# ML estimates for real and hypothetical materials

Compound, Space group, Method, Result
Ca2Y2Se5, R-3m, ML-r²SCAN + SOC, magnitude of the conduction-band spin splitting 0.0 meV
orthorhombic Zr2Ti3Mn4Fe32GePd6, Fddd, ML-r²SCAN, rms Fermi velocity ⟨v_F²⟩^(1/2) 2.53 ×10⁵ m/s